Surrogate-model predictions

anatase titania, Hf_Ti-Zr_Ti complex
functional: ML-estimated HSE06
Eb (neutral defects, positive = bound): -0.05 eV

3C-silicon carbide, C_Si-Ni_i complex
functional: ML-HSE06
Eb (C_Si⁰ + Ni_i⁰ ⇌ (C_Si–Ni_i)⁰, positive = bound): 0.91 eV

beta-Ga2O3 (C2/m), Br on O's site next to Zr on Ga's site
functional: ML-predicted HSE06
Eb (Fermi level at the host's own trapped hole's level, positive = bound): -0.77 eV

bixbyite indium sesquioxide, Sr_In-Cu_i complex
functional: ML-estimated HSE06
remark: shallow levels aren't counted
(2+/+) defect level above the top of the valence band: 0.59 eV

h-boron nitride (P6_3/mmc), Be_B-Y_B complex
functional: estimated HSE06
remark: shallow levels aren't counted
(0/−) defect level above the top of the valence band: 2.31 eV

cadmium telluride (CdTe), C_Te-S_Te complex
functional: ML-HSE06
Eb (neutral defects, positive = bound): 0.15 eV

baddeleyite-type hafnium dioxide, Cu_Hf-Y_Hf complex
functional: ML-estimated HSE06
remark: shallow levels aren't counted
(−/2−) defect level above the top of the valence band: 1.43 eV

2H-molybdenum(IV) sulfide (P6_3/mmc), complex formed by a sulfur antisite on the molybdenum site and a vanadium interstitial
functional: estimated HSE06
Eb (EF at the VBM, positive = bound): 1.25 eV

magnesia (MgO), diffusion of interstitial iron, 3+ charge state
functional: ML-HSE06
migration barrier: 0.88 eV

zinc-blende SiGe, P_Ge-Ta_Ge complex, ordered alloy structure
functional: estimated HSE06
Eb (neutral defects, positive = bound): 0.08 eV

alpha-quartz SiO2 (P3221), interstitial Cu next to interstitial H
functional: surrogate HSE06
Eb (Cu_i⁺ + H_i⁻ ⇌ (Cu_i–H_i)⁰, positive = bound): 2.32 eV

tetragonal germanium oxide, Cr_i-N_i complex
functional: ML-HSE06
Eb (Cr_i²⁺ + N_i⁺ ⇌ (Cr_i–N_i)³⁺, positive = bound): 0.68 eV

A-type lanthanum(III) oxide, C_O-Sc_La complex
functional: ML-HSE06
Eb (C_O⁴⁺ + Sc_La⁰ ⇌ (C_O–Sc_La)⁴⁺, positive = bound): 1.21 eV

tetragonal rutile stannic oxide, Sb_Sn-Cr_i complex
functional: ML-HSE06
Eb (EF at midgap, positive = bound): -0.83 eV

alpha-aluminium oxide (R-3c), Li_Al-Mg_Al complex
functional: ML-estimated HSE06
Eb (Li_Al⁻ + Mg_Al⁻ ⇌ (Li_Al–Mg_Al)²⁻, positive = bound): -0.13 eV

HfZrO4 (Pc), C on Zr's site next to Cd on Hf's site, an ordered alloy
functional: ML-estimated HSE06
Eb (C_Zr²⁺ + Cd_Hf⁰ ⇌ (C_Zr–Cd_Hf)²⁺, positive = bound): 1.45 eV